# Learned estimates of DFT results for materials that may not exist (not first-principles results)

amorphous Sb20In14Se66 by ML-r2SCAN+rVV10 (remark: a learned potential made the glass) -> Young's modulus 23 GPa
Y2Sc3S7 (C2/m) by ML-r²SCAN -> B_0 85 GPa
Y3B5O12 (Ia-3d, cubic), Mg-for-Y substitution (MgY) by ML-HSE06 (remark: further charges may be stable) -> acceptor ionization energy (0/-) 0.8 eV
a-Te40Ge30As21Se9 by ML-r2SCAN+rVV10 (remark: a learned potential made the glass) -> mass per unit volume 5.2 g/cm3